Rough figures, taken from calculations and perturbed at random

SnO (tin monoxide) in P4/nmm, tetragonal, diffusion of O-site Cl via O vacancies, tetragonal, +3 charge state | approximate r²SCAN (remark: The lowest form's or the saddle's largest moves, in the smaller cell and then in HSE06, add up to over 0.8 Å, so HSE06's value is less sure) | migration barrier within the (0 0 1) plane 0.83 eV
Sc2O3 in Ia-3, N migration by the interstitial mechanism, bixbyite, charge +3 | approximate r²SCAN | 3D migration energy barrier E_m 0.6 eV
SiO₂ (silica) in P3₂21, trigonal, interstitial Mg diffusion, α-quartz, +2 charge state | approximate HSE | energy barrier for migration along [0 0 1] 0.14 eV
HfO2 in Pca21, Li migration by the interstitial mechanism, polar orthorhombic, charge +1 | approximate r²SCAN | energy barrier for migration along [0 0 1] 1.45 eV
ZnS in F-43m, Sb migration by the interstitial mechanism, zinc-blende, charge -1 | approximate HSE (remark: In r2SCAN a form with the displaced host atom further from the guest, or the host further rearranged, lies up to 0.2 eV below the lowest compact form) | 3D migration energy barrier E_m 0.65 eV
TaC in Fm-3m, Pd migration by the vacancy mechanism, rock-salt, on Ta's site, paired with a vacancy of Ta | approximate r²SCAN (remark: The lowest form has the vacancy as far from the guest as the definition allows, so they may repel, and be kept together only by the definition) | 3D migration energy barrier E_m 4.19 eV
GaN (gallium nitride), interstitial Br diffusion, -1 charge state | approximate r²SCAN | 3D migration energy barrier E_m 1.71 eV
SrTiO₃ (strontium titanate) in I4/mcm, tetragonal, interstitial C diffusion, tetragonal, +4 charge state | approximate r²SCAN | 3D migration energy barrier E_m 1.69 eV